# Neural-network predictions for real and hypothetical materials (not first-principles results)

With ML-r²SCAN, we obtain for a neutral Te vacancy in Li2CaTe2 (space group Pc) (Te-rich) a formation energy of 4.3 eV. Calculations on a neutral O vacancy in K2GeO2S (space group C2/m) (O-rich) with ML-r²SCAN yield a formation energy of 3.5 eV. With ML-r²SCAN+rVV10, we obtain for a neutral Te vacancy in orthorhombic Ni2GeTe5 (space group Immm) (tellurium-rich environment) a formation energy of 0.8 eV. Calculations on a neutral Bi vacancy in orthorhombic Bi2Ca2O5 (space group Pnma) (bismuth-rich environment) with ML-r²SCAN yield a formation energy of 5.0 eV. Calculations on a neutral Ag vacancy in tetragonal Ag4SnGe16Te5Pd5Se (space group I4/mmm) (silver-rich environment) with ML-r²SCAN+rVV10 yield a formation energy of 0.3 eV. Calculations on a neutral O vacancy in monoclinic Nb2CuO6 (space group P2_1/c) (oxygen-rich environment) with ML-r²SCAN yield a formation energy of 3.5 eV. Calculations on a neutral Ru vacancy in orthorhombic Pt3Ru2Re4 (space group Cmmm) (ruthenium-rich environment) with ML-r²SCAN yield a formation energy of 2.6 eV. With ML-GGA-PBEsol, we obtain for a neutral O vacancy in cubic Ra2KIO6 (space group Fm-3m) (oxygen-rich environment) a formation energy of 2.2 eV. Calculations on a neutral Mg vacancy in cubic CuMg (space group Pm-3m) (magnesium-rich environment) with ML-r²SCAN yield a formation energy of 1.2 eV. Calculations on a neutral O vacancy in tetragonal SnBi2O6 (space group P4_2/mnm) (oxygen-rich environment) with ML-r²SCAN yield a formation energy of 0.9 eV. With ML-r²SCAN+U, we obtain for a neutral F vacancy in tetragonal SnCsF5 (space group P4/mmm) (fluorine-rich environment) a formation energy of 4.5 eV. Calculations on a neutral S vacancy in CsCr(SO4)2 (space group P-3) (S-rich) with ML-r²SCAN+U yield a formation energy of 8.6 eV. Calculations on a neutral Pd vacancy in KPd2S3 (space group Cmcm) (Pd-rich) with ML-r²SCAN yield a formation energy of 1.6 eV. With ML-r²SCAN, we obtain for a neutral Sr vacancy in monoclinic Pt2Ga6Zr3Sr (space group Cm) (strontium-rich environment) a formation energy of 2.5 eV. With ML-r²SCAN, we obtain for a neutral Sr vacancy in trigonal IrLaSrO6 (space group P-31c) (strontium-rich environment) a formation energy of 8.9 eV. Calculations on a neutral Co vacancy in monoclinic TiCoN2 (space group C2/m) (cobalt-rich environment) with ML-r²SCAN yield a formation energy of 0.7 eV. Calculations on a neutral O vacancy in CaTiTl4Sn3O11 (space group P-1) (O-rich) with ML-r²SCAN yield a formation energy of 3.6 eV. With ML-r²SCAN, we obtain for a neutral Nb vacancy in Nb4Zr2Si5 (space group Ibam) (Nb-rich) a formation energy of 2.7 eV. With ML-r²SCAN, we obtain for a neutral Se vacancy in Cs2SeO3 (space group P-3m1) (Se-rich) a formation energy of 4.0 eV. With ML-r²SCAN, we obtain for a neutral N vacancy in monoclinic Hf2CeN4 (space group C2/m) (nitrogen-rich environment) a formation energy of 1.7 eV. Calculations on a neutral O vacancy in trigonal UEu3O6 (space group P3m1) (oxygen-rich environment) with ML-r²SCAN yield a formation energy of 5.5 eV. Calculations on a neutral Cu vacancy in CuIn2WSe2 (space group I-4m2) (Cu-rich) with ML-r²SCAN+rVV10 yield a formation energy of 0.3 eV. Calculations on a neutral Au vacancy in Au2Bi3 (space group R-3) (Au-rich) with ML-r²SCAN yield a formation energy of 0.4 eV. With ML-r²SCAN, we obtain for a neutral In vacancy in monoclinic InSbO3 (space group P2_1/c) (indium-rich environment) a formation energy of 6.4 eV. Calculations on a neutral Np vacancy in trigonal Np2AcRb3O9 (space group P-3m1) (neptunium-rich environment) with ML-r²SCAN yield a formation energy of 13.5 eV. Calculations on a neutral Nb vacancy in orthorhombic ZnNb2Hf3C3 (space group Pmm2) (niobium-rich environment) with ML-r²SCAN yield a formation energy of 4.2 eV. With ML-r²SCAN, we obtain for a neutral V vacancy in V2CuRh5 (space group I4/mmm) (V-rich) a formation energy of 2.7 eV. Calculations on a neutral Se vacancy in monoclinic TaSe2 (space group C2/m) (selenium-rich environment) with ML-r²SCAN+rVV10 yield a formation energy of 2.7 eV. With ML-r²SCAN, we obtain for a neutral Ru vacancy in Lu2RuO6 (space group C2/c) (Ru-rich) a formation energy of 7.6 eV. With ML-r²SCAN+U, we obtain for a neutral O vacancy in monoclinic Mn2P2O7 (space group P2_1/c) (oxygen-rich environment) a formation energy of 4.3 eV. Calculations on a neutral O vacancy in orthorhombic Y3ScO6 (space group Cmc2_1) (oxygen-rich environment) with ML-r²SCAN yield a formation energy of 6.7 eV. With ML-r²SCAN, we obtain for a neutral Ca vacancy in tetragonal Au2LaCa6Ba (space group I4mm) (calcium-rich environment) a formation energy of 0.9 eV.